Estimates, from a fitted model

ML-estimated volume per atom [Å³]:
MgGe is 20.3
NaErF4 is 12.63
Cs2KNdI6 is 49.3
Zn7Cd3In4S16 is 22.4
KHMgAs2O7 is 13.02
cubic YRu2 (Fd-3m) is 17.69
Ga6H4Cl5Mo2Se4 (R-3) is 20.6
triclinic Li2Cu5Ge4O14 (P-1) is 11.29